None of the values below was calculated or measured; each is a machine-learned estimate of what the named method would yield. Some random noise has been added.

The short answer is that the ML-HSE06 neutral complex binding energy for SiGe, ordered as zinc blende (the real alloy is random) with one Ni atom in place of a host Si atom sitting right next to interstitial Co is about 1.3 eV.
What does ML-r2SCAN give for the relaxed separation work of In(101)/BaWO4(001) (scheelite structure) with a sheet density of 3.7e14 S atoms per cm² between film and substrate (remark: not checked against measurements)? 0.28 J/m².
We consider the Cl_i defect adjacent to Re on a host lattice site in silicon, for which the ML-HSE06 defect-pair binding energy (all species neutral, positive for attraction) is about 1.7 eV.
For Bi at a site normally held by O next to one In atom in place of a host Ti atom in rutile TiO2, ML-HSE06 gives the binding energy (separated minus paired, all defects neutral) as 2.3 eV.
With the ML-r2SCAN functional, the segregation energy (dopant energy at the best interface site minus that inside the semiconductor) for the NiSi (MnP type)/Ge(111) interface with Te on the Ge sublattice (remark: an idealized interface) works out to -1.85 eV.
Our ML-r2SCAN estimate of the segregation energy per dopant atom for the PdTe (relaxed from COD 1538227)/Si(111) heterointerface hosting the Cl interstitial (remark: an idealized interface) is -2.54 eV.
Evaluating the relaxed separation work (lower of the values for leaving the impurity on the film or on the substrate) for Pb(001)/TaN-ended TaN(11-21) (ε-TaN structure) with 6.7e14 C atoms per square centimetre between film and substrate (remark: not checked against measurements) with ML-r2SCAN gives 1.0 J/m².
Evaluating the segregation energy per atom (most stable interface position minus a position inside the semiconductor) for substitutional Ge on the Si site located at the Si(001)/Y5Sn3 boundary (remark: an idealized interface) with ML-r2SCAN gives about -0.3 eV.
Going by ML-HSE06, the defect-pair binding energy for an added Sc atom on top of the layer directly beside Zn substituting for W in monolayer WSe2 (remark: all defects neutral) should be about 4.57 eV.
